Within ML-r2SCAN, a Cr5B2(010) slab (#15) is found to have a work function of 4.29 eV.